Predictions of a model fitted to DFT (not calculations):

Zr₂Ga contact to Ge(001) by ML-r2SCAN -> interface energy -0.22 J/m²
K contact to 3C-SiC(001) by ML-r2SCAN -> interface energy 1.87 J/m²